# Approximate values from a learned model for real and hypothetical materials (not simulated directly)

Ti5Si3/N-terminated diamond(111)
functional: ML-r2SCAN with HSE06 band edges
remark: this method failed a lab check
electron barrier: 1.11 eV

Sc5Si3 on ZnS(001)
functional: ML-r2SCAN with HSE06 band edges
remark: this method failed a lab check
electron barrier: 0.89 eV

PtSn/Si(100)
functional: ML-r2SCAN with HSE06 band edges
remark: this method failed a lab check
electron barrier: 0.70 eV

Ti3AlC2/InP(110)
functional: ML-r2SCAN with HSE06 band edges
remark: this method failed a lab check
electron barrier: 0.16 eV

YGe/Ga2AsP(110)
functional: ML-r2SCAN with HSE06 band edges
remark: this method failed a lab check
electron barrier: 0.98 eV

TiSi2/AlGaN2(000-1)
functional: ML-r2SCAN with HSE06 band edges
remark: this method failed a lab check
electron barrier: 1.40 eV

NiZn/Ge(110)
functional: ML-r2SCAN with HSE06 band edges
remark: this method failed a lab check
electron barrier: 0.50 eV

NiGa/AlN(000-1)
functional: ML-r2SCAN with HSE06 band edges
remark: this method failed a lab check
electron barrier: 2.52 eV

Pd2As/Si(100)
functional: ML-r2SCAN with HSE06 band edges
remark: this method failed a lab check
electron barrier: 0.61 eV

Sc3In on GaP(110)
functional: ML-r2SCAN with HSE06 band edges
remark: this method failed a lab check
electron barrier: 1.01 eV

La4Rh3 on SiGe(110)
functional: ML-r2SCAN with HSE06 band edges
remark: this method failed a lab check
electron barrier: 0.64 eV

V3Ge/c-BN(110)
functional: ML-r2SCAN with HSE06 band edges
remark: this method failed a lab check
electron barrier: 3.10 eV